Estimated by a model fitted to DFT

compound	theory	remark	work of separation [J/m²]
film of ThO2(110) on Ca3SiO(001)	surrogate r2SCAN+rVV10	-	1.54
Pnnm Pd2B(101) on P63/mmc Hf(0001)	surrogate r2SCAN+rVV10	-	4.39
Tl(0001) on LaScO3(001) (orthorhombic perovskite structure)	surrogate r2SCAN+rVV10	this method failed a lab check: a work of adhesion's change between two substrates	0.59
film of Zn(0001) on Ni5Ge3(100)	surrogate r2SCAN+rVV10	-	2.58
CuZn(110) on top of C49-structured HfSi2(111)	surrogate r2SCAN+rVV10	this method has passed no lab check, and failed one on pairs that react	2.57
film of PtTe2(0001) on cubic GeTe(100)	surrogate r2SCAN+rVV10	this method failed a lab check: work of separation	0.38
Pm-3m TbZn(110) on Pnma Co2Si(100)	surrogate r2SCAN+rVV10	-	3.77
film of Ti3Al(10-10) on BaHBr(001)	surrogate r2SCAN+rVV10	this method failed a lab check: work of separation	0.94
TiAl(101) on SiO2(100) (rutile structure)	surrogate r2SCAN+rVV10	this method failed a lab check: a work of adhesion's change between two substrates	0.83
Pnma Ru2Si(001) on Pnma CaSnO3(100)	surrogate r2SCAN+rVV10	this method failed a lab check: work of separation	2.65
film of YSe(100) on orthorhombic SrZrO3(010)	surrogate r2SCAN+rVV10	this method failed a lab check: work of separation	1.39
Pm-3m Ca3BiN(110) on Pnma Ca3AsN(100)	surrogate r2SCAN+rVV10	-	2.13
film of Cu2S(100) on InGaSb2(100) [zincblende (110)]	surrogate r2SCAN+rVV10	-	0.46
film of Y5Si3(0001) on VTc(111)	surrogate r2SCAN+rVV10	-	3.65
film of PtGe2(110) on LaOF(100)	surrogate r2SCAN+rVV10	this method failed a lab check: work of separation	1
film of trigonal SiO2(10-10) on TlCl(110)	surrogate r2SCAN+rVV10	-	1.51
Fm-3m Cu(110) on Fm-3m LaSe(100)	surrogate r2SCAN+rVV10	-	1.65
film of SrMg(111) on FeNi3(111)	surrogate r2SCAN+rVV10	-	2.56
P63/mmc V2GaC(10-10) on Fm-3m PbSe(100)	surrogate r2SCAN+rVV10	this method failed a lab check: work of separation	0.84
Pm-3m TbHg(111) on Fd-3m LaNi2(111)	surrogate r2SCAN+rVV10	-	3.04
Fm-3m PtSn2(111) on I4/mmm Sm2O2Te(103)	surrogate r2SCAN+rVV10	this method failed a lab check: work of separation	0.71
film of IrGe4(10-11) on LaGa2(10-12)	surrogate r2SCAN+rVV10	-	2.13
film of Pb2ZrTiO6(110) [perovskite (100)] on cubic C(100)	surrogate r2SCAN+rVV10	-	2.4
film of NbGa3(001) on Ca2Ge(001)	surrogate r2SCAN+rVV10	this method failed a lab check: work of separation	1.49
film of Zr2InN(0001) on SrHg(100)	surrogate r2SCAN+rVV10	-	2.52
film of Mg(10-11) on Ta5B6(010)	surrogate r2SCAN+rVV10	-	2.92
film of TiSe(10-10) on NbP(001)	surrogate r2SCAN+rVV10	-	3.19
film of Pt6Si5(001) on MgF2(100)	surrogate r2SCAN+rVV10	this method failed a lab check: work of separation	0.36
film of RuB2(110) on Cr3C(011)	surrogate r2SCAN+rVV10	-	5.07
P21/c Co2Al9(101) on R-3m PdCoO2(01-12)	surrogate r2SCAN+rVV10	-	2.76
CoAl(110) on top of orthorhombic perovskite-structured LaScO3(100)	surrogate r2SCAN+rVV10	this method failed a lab check: a work of adhesion's change between two substrates	1.45
film of NbAs(001) on AgTaF6(001)	surrogate r2SCAN+rVV10	this method failed a lab check: work of separation	1.58